| Compound | Space group | Method | Remark | Result |
|---|---|---|---|---|
| Pb$_{2}$Ta$_{3}$O$_{9}$F | R$\bar{3}$ | ML-HSE06+D3 | - | predicted energy gap 4.49 eV |
| IrGa on amorphous ZrO2 | - | ML-r²SCAN | a learned potential made the glass | unrelaxed work of separation 1.31 J/m^2 |